Estimated by a model fitted to DFT

When Y5Si3(10-10) on zirconium(0001) is calculated with ML-estimated r2SCAN+rVV10, the work of interfacial separation is 3 J/m^2.
When Pm-3m Cu3Au(100) on Pnma LaRhO3(100) is calculated with ML-estimated r2SCAN+rVV10 (remark: this method failed a lab check: work of separation), the work of interfacial separation is 2.5 J/m^2.
We ran ML-estimated r2SCAN+rVV10 on silver(110) on zinc tin antimonide (110) (remark: this method failed a lab check: work of separation) and found that its work of interfacial separation is 1.3 J/m^2.
We ran ML-estimated r2SCAN+rVV10 on C2/m Ni3Sn4(20-1) on C2/m Nb6C5(110) and found that its work of interfacial separation is 2.9 J/m^2.
When P4/nmm CuMnAs(100) on P-3m1 Ag2BaS2(0001) is calculated with ML-estimated r2SCAN+rVV10 (remark: this method failed a lab check: work of separation), the work of interfacial separation is 1.2 J/m^2.
When Pt6Si5(001) on rhenium(10-10) is calculated with ML-estimated r2SCAN+rVV10, the work of interfacial separation is 4.6 J/m^2.
When Fm-3m Co2FeAl(110) on Pnma SrSnO3(001) is calculated with ML-estimated r2SCAN+rVV10 (remark: this method failed a lab check: work of separation), the work of interfacial separation is 2.2 J/m^2.
We ran ML-estimated r2SCAN+rVV10 on terbium arsenide (100) on titanium(10-11) and found that its work of interfacial separation is 2.6 J/m^2.